{"formula": "Ba2CaCr2F14", "sg": "P2/c", "xc": "ML-r2SCAN+U", "vibrational free energy F_vib at T = 1000 K [meV per atom]": -293}
{"formula": "C4H8B2O8", "sg": "P-1", "xc": "ML-r2SCAN+rVV10", "vibrational free energy F_vib at T = 1000 K [meV per atom]": 34}
{"formula": "KAu2P4", "sg": "Immm", "xc": "ML-r²SCAN", "vibrational free energy F_vib at T = 1000 K [meV per atom]": -397}
{"formula": "CdNiF4", "sg": "Cmmm", "xc": "ML-r2SCAN+U", "vibrational free energy F_vib at T = 1000 K [meV per atom]": -301}